ML estimates for materials that may not exist:

We ran ML-HSE06 on a (0001)-oriented Cr2O3 surface in R-3 (from the bulk band edges) and found that its ionization potential (IP) is 5.8 eV.
When the (110) surface of Ag2PdF5 in Immm (from the bulk band edges) is calculated with ML-r2SCAN, the ionization potential (IP) is 6.6 eV.
When a (010)-oriented NbMo3O11 surface in Cm (from the bulk band edges) is calculated with ML-r2SCAN+U, the ionization potential (IP) is 6.6 eV.
When a (100)-oriented BaCa4Cu2N4 surface in P4/ncc (from the bulk band edges) is calculated with ML-HSE06, the ionization potential (IP) is 2.4 eV.
When a (20-3)-oriented LaMnMgSe3 surface in P2_1/m (from the bulk band edges) is calculated with ML-HSE06, the ionization potential (IP) is 4.6 eV.
We ran ML-r2SCAN on the (100) surface of BaCa(O2)2 in Pca21 (from the bulk band edges) and found that its ionization potential (IP) is 4.3 eV.
We ran ML-r2SCAN on the (110) surface of MgSO4 in P2/c (from the bulk band edges) and found that its ionization potential (IP) is 8.7 eV.
When a (130)-oriented MgY2O4 surface in Cmcm (from the bulk band edges) is calculated with ML-r2SCAN+U, the ionization potential (IP) is 5.0 eV.
When a (100)-oriented C15H17ClN2O surface in P-1 (from the bulk band edges) is calculated with ML-HSE06, the ionization potential (IP) is 6.0 eV.
We ran ML-r2SCAN on the (100) surface of CoN in P42/m (from the bulk band edges) and found that its ionization potential (IP) is 5.2 eV.
We ran ML-r2SCAN on a (0001)-oriented ZnGaBO4 surface in R3 (from the bulk band edges) and found that its ionization potential (IP) is 7.0 eV.
When a (120)-oriented BaCu6Ge2S8 surface in Pbcm (from the bulk band edges) is calculated with ML-HSE06, the ionization potential (IP) is 5.5 eV.
When a (100)-oriented K4FeTe3 surface in P2_13 (from the bulk band edges) is calculated with ML-HSE06, the ionization potential (IP) is 3.8 eV.
When a (001)-oriented CrMoO4Cl surface in P4/nmm (from the bulk band edges) is calculated with ML-r2SCAN+U, the ionization potential (IP) is 7.6 eV.
When a (001)-oriented GeO2 surface in P4_12_12 (from the bulk band edges) is calculated with ML-HSE06, the ionization potential (IP) is 10.9 eV.
We ran ML-r2SCAN on a (10-11)-oriented AgInO2 surface in P6_3/mmc (from the bulk band edges) and found that its ionization potential (IP) is 5.0 eV.